Predictions of a model fitted to DFT.

[ML-HSE06+SOC] GaAs0.875P0.125–In0.125Al0.5Ga0.375As heterointerface, pseudomorphic on Si0.5Ge0.5(001) (remark: this method failed a lab check): VBO (GaAs0.875P0.125 relative to In0.125Al0.5Ga0.375As) = 0.15 eV
[ML-HSE06+SOC] InAs–GaAs0.0625P0.625Sb0.3125 heterointerface, pseudomorphic on InP(110) (remark: this method failed a lab check): VBO (InAs relative to GaAs0.0625P0.625Sb0.3125) = -0.06 eV
[ML-HSE06+SOC] Ge0.9375Sn0.0625/Si on Ge0.875Sn0.125(001) (remark: this method failed a lab check): VBO (Ge0.9375Sn0.0625 relative to Si) = 0.48 eV
[ML-HSE06+SOC] AlP0.8125Sb0.1875–In0.25Al0.75P heterointerface, pseudomorphic on Ge(110) (remark: this method failed a lab check): VBO (AlP0.8125Sb0.1875 relative to In0.25Al0.75P) = 0.41 eV